Neural-network predictions for materials that may not exist

With ML-r2SCAN+rVV10, we obtain for RbMnBi in P4/nmm an elastic stiffness C44 of 9.2 GPa. Calculations on Sr5Mn4Co6As10O40 in P-1 with ML-r2SCAN+U yield an elastic stiffness C44 of 39.9 GPa. Calculations on trigonal ordered Hf<sub>0.5</sub>Ti<sub>0.5</sub>O in P-3, trigonal with ML-r2SCAN yield an elastic stiffness C44 of 110.2 GPa. Calculations on Ba6RhMg in R-3 with ML-r2SCAN yield an elastic stiffness C44 of 5.4 GPa. With ML-r2SCAN, we obtain for Y5Sn3 in P63/mcm an elastic stiffness C44 of 45.3 GPa. Calculations on monoclinic Nd<sub>4</sub>CdTe<sub>2</sub>Se in P2/m, monoclinic with ML-r2SCAN+rVV10 yield an elastic stiffness C44 of 44.7 GPa. Calculations on La3Ni2O7 in I4/mmm with ML-r2SCAN+U yield an elastic stiffness C44 of 83.1 GPa. Calculations on tetragonal CaRh<sub>4</sub>Ge<sub>3</sub> in P4/mmm, tetragonal with ML-r2SCAN yield an elastic stiffness C44 of 50.5 GPa. With ML-r2SCAN, we obtain for monoclinic Mg<sub>2</sub>Ag<sub>3</sub>Zn<sub>4</sub> in C2/m, monoclinic an elastic stiffness C44 of 37.6 GPa. Calculations on tetragonal ordered Hf<sub>0.5</sub>Zr<sub>0.5</sub>ScTaO<sub>6</sub> in P4<sub>2</sub>nm, tetragonal with ML-r2SCAN yield an elastic stiffness C44 of 96.9 GPa. Calculations on CsAsCl4 in P21 with ML-r2SCAN yield an elastic stiffness C44 of 4.9 GPa. With ML-r2SCAN, we obtain for cubic La<sub>3</sub>Fe<sub>4</sub>As<sub>4</sub> in I-43m, cubic an elastic stiffness C44 of 44.8 GPa. Calculations on CaCdP in C2/m with ML-r2SCAN yield an elastic stiffness C44 of 28.1 GPa. Calculations on monoclinic Mg<sub>4</sub>SiS<sub>6</sub> in Cc, monoclinic with ML-r2SCAN yield an elastic stiffness C44 of 20.6 GPa. Calculations on Ba3ZnIrO6 in C2/c with ML-r2SCAN yield an elastic stiffness C44 of 33.4 GPa. With ML-r2SCAN, we obtain for trigonal Np<sub>4</sub>WAs<sub>2</sub>N in P-3m1, trigonal an elastic stiffness C44 of 70.8 GPa. With ML-r2SCAN, we obtain for Ca2Lu4BeSiO11 in Pbcm an elastic stiffness C44 of 64.0 GPa. With ML-r2SCAN+rVV10, we obtain for Sr4Te3Se in Pmm2 an elastic stiffness C44 of 21.0 GPa. Calculations on monoclinic Bi<sub>2</sub>Te<sub>3</sub> in C2/m, monoclinic with ML-r2SCAN+rVV10 yield an elastic stiffness C44 of 16.0 GPa. With ML-r2SCAN, we obtain for monoclinic Sc<sub>6</sub>P<sub>2</sub>Se<sub>3</sub>Mg in C2/m, monoclinic an elastic stiffness C44 of 65.1 GPa. With ML-r2SCAN, we obtain for triclinic MnCu<sub>4</sub>Zn<sub>7</sub> in P-1, triclinic an elastic stiffness C44 of 51.3 GPa. With ML-r2SCAN, we obtain for tetragonal AgCuBeGeS<sub>4</sub> in I-4, tetragonal an elastic stiffness C44 of 42.2 GPa. Calculations on trigonal TmZrSbO<sub>6</sub> in P312, trigonal with ML-r2SCAN+U and HSE06 yield an elastic stiffness C44 of 83.8 GPa. With ML-r2SCAN, we obtain for cubic ScHO in F-43m, cubic an elastic stiffness C44 of 94.4 GPa.